A fitted model's guesses (not calculations).

| crystal | space group | method | second-order elastic constant C$_{66}$ [GPa] |
|---|---|---|---|
| Sn$_7$Sb$_2$P$_2$Ru$_4$ | Pmmn | ML-r²SCAN | 85.6 |
| ordered Y$_3$Te$_{1.5}$Se$_{0.5}$Tm | C2/m | ML-r2SCAN+rVV10 | 38.4 |